Estimates from a network trained on simulations (not calculations).

With ML-DFT-r2SCAN, we obtain for C1 In1 La1 Li2 O2 (space group P2$_1$2$_1$2, no. 18) a high-frequency dielectric constant ε$_∞$ of 6.90.